Surrogate-model predictions

| formula | functional | remark | result |
|---|---|---|---|
| P6<sub>2</sub>22 NbGe<sub>2</sub>(10-10)/Im-3m Nb(110) stack | ML-estimated r2SCAN+rVV10 | - | work of separation (WoS) 3.61 J/m² |
| P4/mbm YB<sub>4</sub>(001)/Fm-3m BaTe(100) stack | ML-estimated r2SCAN+rVV10 | this method failed a lab check: work of separation | work of separation (WoS) 1.95 J/m² |
| I41/amd Sn(110) on Cmcm CaAg(111) | ML-estimated r2SCAN+rVV10 | - | work of separation (WoS) 1.57 J/m² |
| Pm-3m ZrRu(111) on P2/c GdTaO4(010) | ML-estimated r2SCAN+rVV10 | this method failed a lab check: work of separation | work of separation (WoS) 1.82 J/m² |
| P-62m Pt<sub>2</sub>Ge(10-11)/R-3m SrZrN<sub>2</sub>(10-14) stack | ML-estimated r2SCAN+rVV10 | this method failed a lab check: work of separation | work of separation (WoS) 2.04 J/m² |
| B-terminated YB<sub>2</sub>(0001)/Cu<sub>3</sub>Au(111) interface | ML-estimated r2SCAN+rVV10 | this method has passed no lab check, and failed one on pairs that react | interfacial cleavage energy 3.93 J/m² |
| P2<sub>1</sub>2<sub>1</sub>2 Pd<sub>7</sub>Se<sub>4</sub>(010)/I4/mmm Sr<sub>4</sub>As<sub>2</sub>O(001) stack | ML-estimated r2SCAN+rVV10 | this method failed a lab check: work of separation | work of separation (WoS) 1.82 J/m² |
| Cmcm Pd3Te2(010) on Pm-3m CuAu3(110) | ML-estimated r2SCAN+rVV10 | - | work of separation (WoS) 2.19 J/m² |
| Fd-3m LiZn(111) on F-43m AlP(111)A | ML-estimated r2SCAN+rVV10 | this method failed a lab check: work of separation | work of separation (WoS) 1.47 J/m² |
| Pm-3m ThTe(111)/Pm-3m ZrRu(111) stack | ML-estimated r2SCAN+rVV10 | - | work of separation (WoS) 3.82 J/m² |
| P-6m2 NbN(10-10)/P4/nmm BaZrN<sub>2</sub>(001) stack | ML-estimated r2SCAN+rVV10 | this method failed a lab check: work of separation | work of separation (WoS) 1.18 J/m² |
| C2/c LaNbO<sub>4</sub>(22-1)/Immm Sr<sub>2</sub>PdO<sub>3</sub>(001) stack | ML-estimated r2SCAN+rVV10 | - | work of separation (WoS) 1.07 J/m² |
| Pd(001) on Mo-ended Mo3Si(001) (A15 structure) | ML-estimated r2SCAN+rVV10 | this method has passed no lab check, and failed one on pairs that react | interfacial cleavage energy 4.42 J/m² |
| Pm-3m TbHg(111)/P6<sub>3</sub>/mmc BN(0001) stack | ML-estimated r2SCAN+rVV10 | this method failed a lab check: work of separation | work of separation (WoS) 0.56 J/m² |
| Cmcm LaRh(010)/R3c Ag<sub>3</sub>AsS<sub>3</sub>(11-20) stack | ML-estimated r2SCAN+rVV10 | this method failed a lab check: work of separation | work of separation (WoS) 1.95 J/m² |
| Pnma YFeO3(100) on Fm-3m CeO2(110) | ML-estimated r2SCAN+rVV10 | - | work of separation (WoS) 1.65 J/m² |
| Cmcm YGe<sub>3</sub>(001)/R-3m RbDyS<sub>2</sub>(0001) stack | ML-estimated r2SCAN+rVV10 | this method failed a lab check: work of separation | work of separation (WoS) 0.28 J/m² |
| Cmcm ZrGe<sub>2</sub>(010)/Fm-3m KI(100) stack | ML-estimated r2SCAN+rVV10 | this method failed a lab check: work of separation | work of separation (WoS) 0.35 J/m² |
| Fm-3m Pt(100)/Fd-3m Ge(111) stack | ML-estimated r2SCAN+rVV10 | this method failed a lab check: work of separation | work of separation (WoS) 3.45 J/m² |
| Pnma Cr<sub>3</sub>C<sub>2</sub>(001)/P-3m1 Pr<sub>2</sub>O<sub>2</sub>S(01-11) stack | ML-estimated r2SCAN+rVV10 | this method failed a lab check: work of separation | work of separation (WoS) 1.67 J/m² |
| Im-3m Na(110)/Pnma YScO<sub>3</sub>(110) stack | ML-estimated r2SCAN+rVV10 | this method failed a lab check: work of separation | work of separation (WoS) 0.75 J/m² |
| Pm-3m ErMg(110)/P4<sub>2</sub>/mnm MgF<sub>2</sub>(110) stack | ML-estimated r2SCAN+rVV10 | this method failed a lab check: work of separation | work of separation (WoS) 1.05 J/m² |
| P63/mmc WB2(10-12) on P6/mmm AlB2(0001) | ML-estimated r2SCAN+rVV10 | - | work of separation (WoS) 3.27 J/m² |
| P6/mmm LaCu2(10-11) on Cmcm ScGe(010) | ML-estimated r2SCAN+rVV10 | - | work of separation (WoS) 1.88 J/m² |
| R-3m La<sub>2</sub>GeI<sub>2</sub>(0001)/R3m InGaZnO<sub>4</sub>(11-20) stack | ML-estimated r2SCAN+rVV10 | - | work of separation (WoS) 0.34 J/m² |
| P6<sub>3</sub>/mmc Lu(10-11)/C2/m BaBiO<sub>3</sub>(111) stack | ML-estimated r2SCAN+rVV10 | this method failed a lab check: work of separation | work of separation (WoS) 5.36 J/m² |
| P-6m2 TaN(10-10)/Cmc2<sub>1</sub> K<sub>2</sub>S<sub>3</sub>(010) stack | ML-estimated r2SCAN+rVV10 | this method failed a lab check: work of separation | work of separation (WoS) 0.61 J/m² |
| Fm-3m GdSb(100)/Pmmn Ag<sub>3</sub>Sn(001) stack | ML-estimated r2SCAN+rVV10 | - | work of separation (WoS) 1.28 J/m² |
| Pm-3m ThTe(111)/P6<sub>3</sub>/mmc C(0001) stack | ML-estimated r2SCAN+rVV10 | - | work of separation (WoS) 1.09 J/m² |
| Pm-3m YPd<sub>3</sub>(111)/Fd-3m MgCu<sub>2</sub>(110) stack | ML-estimated r2SCAN+rVV10 | - | work of separation (WoS) 2.83 J/m² |
| P4/nmm ZrSiS(001)/Fm-3m HoN(100) stack | ML-estimated r2SCAN+rVV10 | this method failed a lab check: work of separation | work of separation (WoS) 0.84 J/m² |
| P2<sub>1</sub>/c Ag<sub>2</sub>SiS<sub>3</sub>(001)/Aea2 Si<sub>2</sub>CN<sub>4</sub>(100) stack | ML-estimated r2SCAN+rVV10 | - | work of separation (WoS) 0.53 J/m² |